The numbers that follow are not calculations or measurements: all are machine-learned estimates of what the specified method would give. Some random noise has been added.

[ML-predicted HSE06] The binding energy (neutral pair relative to its separate neutral parts, positive if bound) for substitutional Te on the Si site immediately neighbouring the Ag_i defect in silicon is 0.0 eV.
The ML-predicted r2SCAN number for the interfacial work of separation (both surfaces relaxed, impurity retained by the one that binds it more strongly) of RuAl(110) in contact with orthorhombic perovskite-type SrHfO3(001) across an interface containing a sheet density of 9.6e14 N atoms per cm² (remark: not checked against measurements) is 1.15 J/m2.
The table lists the ML-predicted HSE06 pairwise binding energy for an interstitial Nb atom adjacent to the Cr_i defect in GaN (remark: all defects neutral) as 2.9 eV.
The ML-predicted r2SCAN value of the relaxed separation energy per unit area for the interface between Cu(111) and Ta-ended tungsten carbide-type TaN(0001) containing 1.2e15 Cl atoms per square centimetre (remark: not checked against measurements) is 0.27 J/m².
When a layer of Rh(001) on a substrate of PdCoO2(01-12) (delafossite structure) with 1.0e15 O atoms per square centimetre sandwiched between them (remark: this method has passed no lab check, and failed one on pairs that react) is treated with ML-predicted r2SCAN+rVV10, the impurity-modified work of separation is about 1.4 J/m2.
According to ML-predicted r2SCAN, the work of separation for a layer of W(110) on a substrate of V-ended A15-type V3Si(001) with O at 1/2 monolayer coverage sandwiched between them (remark: not checked against measurements) equals about 2.5 J/m2.
The ML-predicted r2SCAN data give the segregation energy (final minus initial energy as the dopant leaves the semiconductor interior for the best interface site) for one Ni atom in an interstitial position at the CuAl/Si(111) interface (remark: an idealized interface) as -1.51 eV.
The complex binding energy (sum of the two neutral formation energies minus that of the neutral pair) that ML-predicted HSE06 assigns to substitutional Ti on the Ga site as a nearest neighbour of Pt on the Ga sublattice in zinc-blende GaAs is 0.9 eV.
We consider the Sn_Si substitutional defect at the interface of Si(110) with an overlayer of NbB2 (remark: an idealized interface), for which the ML-predicted r2SCAN bulk-to-interface segregation energy is -0.8 eV.
Estimated relaxed separation work (lower of the values for leaving the impurity on the film or on the substrate) for W(110) on orthorhombic perovskite-type CaZrO3(001) with F at a dose of 3.3e14 cm^-2 trapped beneath the film (remark: not checked against measurements) (ML-predicted r2SCAN): 1.8 J/m².
ML-predicted r2SCAN segregation energy for S on the Si sublattice at an interface site in the Yb3Ge5/Si(111) stack (remark: an idealized interface): -1.8 eV.
For the Ag interstitial sitting between the Zr3Au (relaxed from COD 1510331) film and the Ge(001) surface (remark: an idealized interface), the dopant segregation energy (best interface site relative to the semiconductor interior, negative if the interface is preferred) expected from ML-predicted r2SCAN is -2.4 eV.
What does ML-predicted HSE06 give for the association energy (energy released on pairing, with all species neutral) of the Cr_Ga substitutional defect and one H atom in place of a host Sb atom in adjacent positions in the zinc-blende GaSb lattice? 1.20 eV.
Modelling an extra Au atom between lattice sites at an interface site in the TaRh3/SiGe(001) stack (remark: an idealized interface) with ML-predicted r2SCAN, one finds that the segregation energy (dopant energy at the best interface site minus that inside the semiconductor) is -1.8 eV.
For the pair dissociation energy (energy needed to split the neutral pair into isolated neutral defects) for Ta occupying one Si site in the first coordination shell of a vacancy in Si (Fd-3m), the ML-predicted HSE06 value is about 3.3 eV.
The interfacial work of separation (both surfaces relaxed, impurity retained by the one that binds it more strongly) that ML-predicted r2SCAN+rVV10 assigns to the interface between TiN(001) and WC-ended ζ-Fe2N-type W2C(110) containing 3.8e14 atoms/cm² of O (remark: this method has passed no lab check, and failed one on pairs that react) is about 1.81 J/m2.
